Machine-learning estimates, not calculations

## 4H-SiC in P63mc, Cl on C's site next to Sc on Si's site
ML-predicted HSE results
binding energy of the complex (Fermi energy at the conduction band edge, isolated defects minus complex): 0.78 eV

## diamond-cubic Si in Fd-3m, No. 227, migration of the indium interstitial, q = 0
ML-estimated HSE results
migration barrier: 1.46 eV

## ZnSe in F-43m, Ge migration by the interstitial mechanism, zinc-blende, charge +2
estimated r²SCAN results
migration barrier: 1.1 eV

## HfZrO4 in Pc, Al on Zr's site next to Li on Hf's site, an ordered alloy
ML-estimated HSE results
remark: shallow levels aren't counted
acceptor ionization energy (0/−1): 1.35 eV

## wurtzite GaN in P63mc, No. 186, migration of the silicon interstitial, q = 0
surrogate r²SCAN results
migration barrier: 1.34 eV

## β-Si3N4 in P63/m, Sn on Si's site next to a vacancy of N
ML-estimated HSE results
remark: shallow levels aren't counted
trap depth E_c − E_t (−1/−3): 1.2 eV

## α-quartz SiO2 in P3221, No. 154, carbon atom occupying an oxygen lattice site adjacent to lithium at an interstitial site
estimated HSE results
binding energy of the complex (Fermi energy at mid-gap, isolated defects minus complex): 0.57 eV

## wurtzite AlN in P63mc, No. 186, titanium atom occupying an aluminum lattice site adjacent to nickel at an interstitial site
surrogate HSE results
remark: shallow levels aren't counted
trap level E_t − E_v (+3/+2): 0.4 eV

## sapphire (Al2O3), carbon atom occupying an aluminum lattice site adjacent to a lithium atom occupying an aluminum lattice site
ML-predicted HSE results
remark: shallow levels aren't counted
trap depth E_c − E_t (−3/−5): 1.33 eV

## monoclinic HfO2, nitrogen atom occupying an oxygen lattice site adjacent to a silicon atom occupying an oxygen lattice site
surrogate HSE results
remark: shallow levels aren't counted
trap level E_t − E_v (+1/−1): 3.52 eV

## wurtzite ZnO in P63mc, Sc on Zn's site next to interstitial Na
ML-estimated HSE results
binding energy of the complex (neutral pair from neutral constituents, isolated defects minus complex): -0.48 eV

## beta-Ga2O3, beryllium atom occupying a gallium lattice site adjacent to beryllium at an interstitial site
ML-predicted HSE results
remark: shallow levels aren't counted
trap level E_t − E_v (+2/+1): 0.09 eV

## TiO2 in I41/amd, Co migration by the interstitial mechanism, anatase, charge +2
ML-predicted HSE results
migration barrier: 0.84 eV

## bixbyite In2O3 in Ia-3, Fe on In's site next to Mo on In's site
estimated HSE results
binding energy of the complex ((Fe_In–Mo_In)^• formed from Fe_In^× + Mo_In^•, isolated defects minus complex): 0.68 eV

## hexagonal La2O3 in P-3m1, No. 164, strontium atom occupying a lanthanum lattice site adjacent to a zinc atom occupying a lanthanum lattice site
ML-estimated HSE results
binding energy of the complex ((Sr_La–Zn_La)^× formed from Sr_La′ + Zn_La^•, isolated defects minus complex): 0.53 eV

## rutile SnO2, nitrogen atom occupying an oxygen lattice site adjacent to carbon at an interstitial site
estimated HSE results
remark: shallow levels aren't counted
trap level E_t − E_v (+3/+1): 2.11 eV